Neural-network predictions for possibly hypothetical materials (not simulated directly).

- WSn5 in R-3c, rhombohedral: ML-r2SCAN meta-GGA reflectance at 550 nm 59 %
- Y4SiSSe2 in P2/m: ML-r2SCAN+rVV10 reflectance at 550 nm 28 %
- Ti2Fe3IrPd in P6_3/mmc, hexagonal: ML-r2SCAN meta-GGA reflectance at 550 nm 57 %
- Na5Ce6PaO16 in P4/mmm: ML-r2SCAN+U reflectance at 550 nm 12 %
- Na4Y3Sc3Ga14Ge5 in P1, triclinic: ML-r2SCAN meta-GGA reflectance at 550 nm 56 %
- IrFe2Ru in P-6m2, hexagonal: ML-r2SCAN meta-GGA reflectance at 550 nm 67 %
- ZnPt4Sb12 in Im-3, cubic: ML-r2SCAN+rVV10 reflectance at 550 nm 56 %
- Sr2Ag3Rh6 in P-42m, tetragonal: ML-r2SCAN meta-GGA reflectance at 550 nm 62 %
- MgZn6Ga2 in Immm: ML-r2SCAN meta-GGA reflectance at 550 nm 83 %
- Ag5Au4In in P4/mmm, tetragonal: ML-r2SCAN meta-GGA reflectance at 550 nm 81 %
- Sc6Ir4RuRh2Se in P4/mmm: ML-r2SCAN meta-GGA reflectance at 550 nm 48 %
- La2Rh3PdGa2 in Pbcm: ML-r2SCAN meta-GGA reflectance at 550 nm 54 %
- Hf2GaGe3 in P-4m2, tetragonal: ML-r2SCAN meta-GGA reflectance at 550 nm 49 %
- ScHfSr2 in I-4m2, tetragonal: ML-r2SCAN meta-GGA reflectance at 550 nm 54 %
- LaPtGa11 in R3m, rhombohedral: ML-r2SCAN meta-GGA reflectance at 550 nm 75 %
- Y2MgNi4Ti3 in P-4m2, tetragonal: ML-r2SCAN meta-GGA reflectance at 550 nm 51 %
- BaAuGa2Al2 in P-3m1, trigonal: ML-r2SCAN meta-GGA reflectance at 550 nm 58 %
- Y2Pt5Zn5 in Pmmm, orthorhombic: ML-r2SCAN meta-GGA reflectance at 550 nm 56 %
- Pd3Ni2 in C2/c, monoclinic: ML-r2SCAN meta-GGA reflectance at 550 nm 67 %
- ordered Mg1.5Zn9.5Ti3Ir2 in Immm, orthorhombic: ML-r2SCAN meta-GGA reflectance at 550 nm 58 %
- SrVAgIn in F-43m: ML-r2SCAN meta-GGA reflectance at 550 nm 49 %
- LuPb in P4/mmm, tetragonal: ML-r2SCAN meta-GGA reflectance at 550 nm 55 %
- TaWPt2 in P4/mmm: ML-r2SCAN meta-GGA reflectance at 550 nm 57 %
- Pd4CaNi3 in Pmma, orthorhombic: ML-r2SCAN meta-GGA reflectance at 550 nm 60 %